trigonal Ru2NbSn (space group P-3m1) by ML-r²SCAN -> free-carrier plasma frequency 3.21 eV
non-crystalline Si0.6Al0.29Ti0.11O1.193N0.441 by ML-r²SCAN+rVV10 (remark: a learned potential made the glass) -> ΔE_form -2.48 eV atom⁻¹